Values estimated by a neural network for known or invented materials (not calculations)

Compound  Symmetry  System  Method  Remark  Result
CdGaSbSe  R3m  Ge on Sb's site, in the growth that favours it most  ML-r2SCAN+rVV10 with HSE06 band edges  further charges may be stable  formation energy with Fermi level in mid gap 0.30 eV
tetragonal SnZnCuAgTe4  I-4  Sc replacing Te, in the growth that favours it most  ML-r2SCAN+rVV10 with HSE06 band edges  further charges may be stable  formation energy with Fermi level in mid gap 3.15 eV
SiS2  P-3m1  interstitial Cu  an ML model of the study of a defect (r2SCAN+rVV10, against HSE06's band edges)  further charges may be stable  defect's formation energy in mid-gap, under the growth that favours it 0.14 eV
Cd4ZnTe5  R3m  Si on Te's site  an ML model of the study of a defect (r2SCAN+rVV10, against HSE06's band edges, with one trapped carrier's self-interaction removed)  further charges may be stable  defect's formation energy in mid-gap, under the growth that favours it 2.22 eV
W2NCl9  P21/c  interstitial H  an ML model of the study of a defect (r2SCAN+rVV10, against HSE06's band edges, with one trapped carrier's self-interaction removed)  further charges may be stable  defect's formation energy in mid-gap, under the growth that favours it -0.01 eV
orthorhombic BeTe2S5  Pbcn  Be vacancy, in the growth that favours it most  ML-r2SCAN with HSE06 band edges  further charges may be stable  formation energy with Fermi level in mid gap 0.45 eV
In4Ge3O12  P-1  interstitial F  an ML model of the study of a defect (r2SCAN, against HSE06's band edges)  further charges may be stable  defect's formation energy in mid-gap, under the growth that favours it 2.70 eV
cubic SiO2  Pm-3m  Zn replacing Si  an ML model of the study of a defect (r2SCAN, against HSE06's band edges)  further charges may be stable  defect's formation energy in mid-gap, under the growth that favours it 2.77 eV
InAlHfO5  P2/m  interstitial Li, in the growth that favours it most  ML-r2SCAN with HSE06 band edges  further charges may be stable  formation energy with Fermi level in mid gap -0.15 eV
Lu2O3  R-3c  O vacancy, in the growth that favours it most  ML-r2SCAN with HSE06 band edges  further charges may be stable  formation energy with Fermi level in mid gap -0.34 eV
monoclinic In3AsP2  Cc  S replacing P, in the growth that favours it most  ML-r2SCAN+rVV10 with HSE06 band edges  further charges may be stable  formation energy with Fermi level in mid gap -0.11 eV
rhombohedral Al2Mg3O6  R-3m  H interstitial  an ML model of the study of a defect (r2SCAN, against HSE06's band edges)  further charges may be stable  defect's formation energy in mid-gap, under the growth that favours it 1.02 eV
monoclinic TaAlO4  C2/m  Ta vacancy, in the growth that favours it most  ML-r2SCAN with HSE06 band edges  further charges may be stable  formation energy with Fermi level in mid gap 6.45 eV
monoclinic BiSbO4  C2/c  Sn replacing Bi, in the growth that favours it most  ML-r2SCAN with HSE06 band edges  further charges may be stable  formation energy with Fermi level in mid gap 1.72 eV
hexagonal Sc2O2Se  P63/mmc  Se-on-O antisite defect, in the growth that favours it most  ML-r2SCAN with HSE06 band edges  further charges may be stable  formation energy with Fermi level in mid gap 2.92 eV
monoclinic Cd2HgSe3  Cc  Br replacing Se, in the growth that favours it most  ML-r2SCAN+rVV10 with HSE06 band edges  further charges may be stable  formation energy with Fermi level in mid gap -0.01 eV
Ti2HgPbO6  Pbam  Li on Pb's site, in the growth that favours it most  ML-r2SCAN with HSE06 band edges  further charges may be stable  formation energy with Fermi level in mid gap 0.56 eV
monoclinic Rh2PbNa2O6  C2/m  H interstitial  an ML model of the study of a defect (r2SCAN, against HSE06's band edges, with one trapped carrier's self-interaction removed)  further charges may be stable  defect's formation energy in mid-gap, under the growth that favours it 0.98 eV
Te9Se2SO24  P1  Br on O's site, in the growth that favours it most  ML-r2SCAN+rVV10 with HSE06 band edges  further charges may be stable  formation energy with Fermi level in mid gap 1.87 eV
triclinic SnAg2BaSeS3  P1  K replacing Ba, in the growth that favours it most  ML-r2SCAN+rVV10 with HSE06 band edges  further charges may be stable  formation energy with Fermi level in mid gap -0.60 eV
Al2Si2Se7  C2  Mg on Al's site, in the growth that favours it most  ML-r2SCAN+rVV10 with HSE06 band edges  further charges may be stable  formation energy with Fermi level in mid gap 0.16 eV
orthorhombic MoZnTeO6  P21212  Al replacing Zn, in the growth that favours it most  ML-r2SCAN+rVV10 with HSE06 band edges  further charges may be stable  formation energy with Fermi level in mid gap 0.06 eV
tetragonal AlMg2AgTe4  I-42m  Si replacing Al  an ML model of the study of a defect (r2SCAN+rVV10, against HSE06's band edges)  further charges may be stable  defect's formation energy in mid-gap, under the growth that favours it 0.89 eV
hexagonal ErInO3  P63/mmc  In vacancy, in the growth that favours it most  ML-r2SCAN with HSE06 band edges  further charges may be stable  formation energy with Fermi level in mid gap 5.09 eV